non-crystalline Al2O3-SiO2-CaO-HfO2 (30.1 mol% CaO, 20.5 mol% Al2O3 and 18.1 mol% HfO2, balance SiO2) by ML-r2SCAN with HSE06's shift (remark: a learned potential made the glass; this method failed a lab check) => refractive index n at λ = 633 nm 1.702
rhombohedral Sc4C2SCl (R-3m) by ML-DFT (r2SCAN) => interband imaginary permittivity ε″ at 1.5 eV 2.20